Nd0.36Ta0.387Nb0.043Mo0.21C, ML-estimated Debye temperature Θ_D: 376 K (RT)